# Machine-learning estimates for possibly hypothetical materials (not calculations)

ML-r2SCAN meta-GGA run on AlAu5Zn2 (Pbam, orthorhombic) finished: sunlight absorbed by an opaque piece = 21.9 %
ML-r²SCAN+rVV10 run on C4H14MnN8O6 (P-1) finished: Young's modulus = 24.4 GPa
ML-r2SCAN meta-GGA run on Y2Li2Bi (P4/mbm) finished: resistivity times mean free path = 35.1 ×10⁻¹⁶ Ω m²
ML-r2SCAN meta-GGA run on Sc5Mg4Ti (P4/mmm) finished: universal anisotropy index = 4.0